Estimated by a model fitted to DFT

## TlCl(110)/MgF2(110) interface
ML-estimated r2SCAN+rVV10 results
work of separation: 0.49 J/m²

## TiRu(110)/BaMg2P2(0001) interface
ML-estimated r2SCAN+rVV10 results
remark: this method failed a lab check: work of separation
work of separation: 1.84 J/m²

## Cu2SnTe3(010)/Na3PaF8(110) interface
ML-estimated r2SCAN+rVV10 results
remark: this method failed a lab check: work of separation
work of separation: 0.19 J/m²

## BaNb7O9(001)/CoGa(110) interface
ML-estimated r2SCAN+rVV10 results
work of separation: 1.5 J/m²

## NdHg(110)/NiSi2(111) interface
ML-estimated r2SCAN+rVV10 results
work of separation: 2.4 J/m²

## PtSn2(110)/AlTi4N3(0001) interface
ML-estimated r2SCAN+rVV10 results
work of separation: 3.29 J/m²

## P63/mmc Tb(10-10) on P63/mmc ScAl3C3(0001)
ML-estimated r2SCAN+rVV10 results
remark: this method failed a lab check: work of separation
work of separation: 2.58 J/m²

## Ra(110)/V8N(100) interface
ML-estimated r2SCAN+rVV10 results
work of separation: 1.67 J/m²

## P63/mcm Nb5N6(10-12) on Fm-3m Ir(100)
ML-estimated r2SCAN+rVV10 results
work of separation: 3.47 J/m²

## SnO(001)/TmN(100) interface
ML-estimated r2SCAN+rVV10 results
work of separation: 0.53 J/m²

## YZn(110)/cubic BN(100) interface
ML-estimated r2SCAN+rVV10 results
remark: this method failed a lab check: work of separation
work of separation: 2.97 J/m²

## Pd(100)/BeSiN2(100) interface
ML-estimated r2SCAN+rVV10 results
remark: this method failed a lab check: work of separation
work of separation: 2.77 J/m²

## BeSiN2(010)/ZnSiO3(110) interface
ML-estimated r2SCAN+rVV10 results
work of separation: 1.56 J/m²

## Cr5B3(112)/tetragonal YSi2(101) interface
ML-estimated r2SCAN+rVV10 results
work of separation: 3.64 J/m²

## Ta5Si3(101)/NdB6(111) interface
ML-estimated r2SCAN+rVV10 results
work of separation: 3.11 J/m²

## Nb4O5(100)/trigonal SiO2(10-11) interface
ML-estimated r2SCAN+rVV10 results
remark: this method failed a lab check: work of separation
work of separation: 2.84 J/m²

## TaNi2(001)/Nb6C5(11-1) interface
ML-estimated r2SCAN+rVV10 results
work of separation: 4.17 J/m²

## Pd16S7(110)/Fe(110) interface
ML-estimated r2SCAN+rVV10 results
work of separation: 3.42 J/m²

## Y(0001) on HfO2(001) (tetragonal zirconia structure)
ML-estimated r2SCAN+rVV10 results
remark: this method failed a lab check: a work of adhesion's change between two substrates
work of separation: 2.2 J/m²

## trigonal SiO2(10-11)/BaMg2Bi2(0001) interface
ML-estimated r2SCAN+rVV10 results
work of separation: 1.91 J/m²

## TaB2(10-12)/PrMg(100) interface
ML-estimated r2SCAN+rVV10 results
work of separation: 3.32 J/m²

## Rh(001) on Ni2Si(101) (Co2Si structure)
ML-estimated r2SCAN+rVV10 results
remark: this method has passed no lab check, and failed one on pairs that react
work of separation: 4.63 J/m²

## Cu2SnTe3(121)/Al(111) interface
ML-estimated r2SCAN+rVV10 results
work of separation: 0.88 J/m²

## InSb(111)A/BaAgP(0001) interface
ML-estimated r2SCAN+rVV10 results
work of separation: 0.86 J/m²